Estimates, from a fitted model

Table. ML-estimated lattice constant c [nm].
Eu3Si4Ni29B10 (space group #129) is 0.671
Ca2BrP (space group R-3m) is 2.422
lead potassium ruthenium oxide (Pb3KRuO6) (space group #167) is 1.322
ErNi0.75Zn0.25OC (space group P4/nmm) is 1.123
Nd2Br3N (space group #88) is 1.019
Tb2O2SiN1.94Br0.06 (space group #164) is 0.649